1. Pb₂V₉Sr₅O₂₇ [R3]: ML-r²SCAN+rVV10 cohesive energy with SOC 5.88 eV per atom
2. Au₆Co₉YLaSr₁₄ [C2/m]: ML-r2SCAN volume-normalized absorption cross section of a small nanosphere in water (700–1350 nm) 7.12 μm²/μm³
3. CrZnO4 [Pbcn]: ML-r²SCAN+U paramagnetic Curie–Weiss temperature -6 K
4. NiSb₂Se₄ [C2/m], at 300 K: ML-r²SCAN+rVV10 four-phonon scattering as a percentage of all scattering of heat-carrying phonons 9.1
5. LiFeTa2O7 [P21]: ML-r²SCAN+U and HSE06 maximum energy harvesting figure of merit 6.21 GPa
6. Bi₂Ge₃S₆ [R3m]: ML-r²SCAN+rVV10 volume-normalized absorption cross section of a small nanosphere in water (400–700 nm) 7.62 μm²/μm³
7. MgLa₂Ge [P4/mmm]: ML-r2SCAN volume-normalized absorption cross section of a small nanosphere in water (400–700 nm) 17.4 μm²/μm³
8. PtGaIn₃Se₃ [Pmn2₁]: ML-r²SCAN+rVV10 transverse sound velocity 1.89 km s⁻¹